These calculated values have been blurred a little, so none is exact

monoclinic HfO₂ (P2₁/c, #14), Ba_Hf-W_Hf associate | approximate HSE06 | binding energy (positive means attraction) for (Ba_Hf-W_Hf) (q = -1) formed from Ba_Hf (q = -2) + W_Hf (q = +1) 1.09 eV